Surrogate-model predictions for real and hypothetical materials:

a Cr(110) coating on TaB(101) was studied in ML-r2SCAN+rVV10, where its film–substrate separation equals 1.75 Å.
Within ML-DFT (r2SCAN), orthorhombic intermetallic Mg3Au3Al2 (Pmmm) is found to have an ε_2^inter(0.75 eV) of 58.